ScVO4 (space group I41/a), V vacancy
functional: ML-r2SCAN with HSE06 band edges
remark: further charges may be stable
transition level above valence band (0/-1): 2.2 eV

PtN<sub>2</sub>S<sub>2</sub> (space group #12), hydrogen interstitial
functional: ML-DD-RSH-CAM
remark: further charges may be stable
transition level above valence band (0/-1): 2.3 eV

magnesium tin arsenide (MgSnAs<sub>2</sub>) (space group #122), zirconium substituting for magnesium
functional: ML-r2SCAN with HSE06 band edges
remark: further charges may be stable
transition level above valence band (0/-1): 1.6 eV

AcZrO<sub>2</sub>N (space group #33), carbon substituting for nitrogen
functional: ML-DD-RSH-CAM
remark: further charges may be stable
transition level above valence band (0/-1): 1.9 eV

tin oxide (SnO<sub>2</sub>) (space group #136), nitrogen substituting for oxygen
functional: ML-DD-RSH-CAM
remark: further charges may be stable
transition level above valence band (0/-1): 3.7 eV

indium aluminum arsenide (InAl<sub>4</sub>As<sub>5</sub>) (space group #44), carbon substituting for arsenic
functional: ML-r2SCAN with HSE06 band edges
remark: further charges may be stable
transition level above valence band (0/-1): 0.0 eV

barium vanadium nitride (Ba<sub>2</sub>VN<sub>3</sub>) (space group #64), silicon substituting for vanadium
functional: ML-HSE06
remark: further charges may be stable
transition level above valence band (0/-1): 0.6 eV

CsNdTeSe (space group #160), nitrogen substituting for selenium
functional: ML-HSE06
remark: further charges may be stable; 4f levels left out
transition level above valence band (0/-1): 0.3 eV

BaB<sub>4</sub>S<sub>7</sub> (space group #7), boron interstitial
functional: ML-r2SCAN with HSE06 band edges
remark: further charges may be stable
transition level above valence band (0/-1): 2.4 eV

ThHfO4 (space group I41/a), Cl on O's site
functional: ML-HSE06
remark: further charges may be stable
transition level above valence band (0/-1): 5.6 eV

MgSO<sub>4</sub>·H<sub>2</sub>O (space group #15), nitrogen substituting for oxygen
functional: ML-r2SCAN with HSE06 band edges
remark: further charges may be stable
transition level above valence band (0/-1): 2.7 eV

Cd<sub>2</sub>ZnTe<sub>2</sub>Se (space group #36), lithium substituting for cadmium
functional: ML-r2SCAN+rVV10 with HSE06 band edges
remark: further charges may be stable
transition level above valence band (0/-1): 0.1 eV